Estimated by a model fitted to DFT

Formula  Symmetry  Case  Theory  Result
hexagonal lanthanum oxide  -  vacancy–carbon complex (Vac$_{La}$–C$_{O}$)  ML-predicted HSE06  binding energy of the complex (C$_{O}$′′ + Vac$_{La}$′′′ → (C$_{O}$-Vac$_{La}$)′′′′′, positive means attraction) -0.99 eV
rhombohedral lithium tantalate  R3c  migration of the lutetium interstitial, q=+3  estimated r2SCAN  migration barrier 2.86 eV
HfO2  P21/c  Co migration by the interstitial mechanism, monoclinic, charge +1  estimated HSE06  migration barrier 3.04 eV
antiferrodistortive strontium titanate  -  tin–beryllium complex (Sn$_{Sr}$–Be$_{Ti}$)  ML-estimated HSE06  binding energy of the complex (Be$_{Ti}$′′ + Sn$_{Sr}^{••}$ → (Be$_{Ti}$-Sn$_{Sr}$)$^{×}$, positive means attraction) 0.36 eV
β-silicon carbide  -  chromium–carbon complex (Cr$_{i}$–C$_{Si}$)  estimated HSE06  binding energy of the complex (Fermi level at the valence band maximum, positive means attraction) 1.86 eV
indium phosphide (InP)  -  migration of the hydrogen interstitial, q=-1  ML-predicted HSE06  migration barrier 1.11 eV
monoclinic HZO (HfZrO$_{4}$)  Pc  iron–magnesium complex (Fe$_{i}$–Mg$_{Zr}$), modeled as an ordered alloy  ML-HSE06  binding energy of the complex (neutral defects, positive means attraction) 5.45 eV
CuAu-I ordered InGaAs$_{2}$  -  sulfur–silver complex (S$_{As}$–Ag$_{In}$), modeled as an ordered alloy  ML-estimated HSE06  binding energy of the complex (Fermi level at the valence band maximum, positive means attraction) 0.48 eV